Output of a DFT surrogate for materials that may not exist (not calculations)

interface of Al0.4375Ga0.5625P0.6875Sb0.3125 with GaAs1−xSbx (x = 0.375), strained to GaAs (001) by ML-HSE06 with spin–orbit coupling (remark: this method failed a lab check) => electron barrier from the first layer into the second -0.1 eV
In0.5625Ga0.4375As0.0625Sb0.9375/In0.6875Al0.3125As on AlSb(001) by ML-HSE06 with spin–orbit coupling (remark: this method failed a lab check) => electron barrier from the first layer into the second -0.3 eV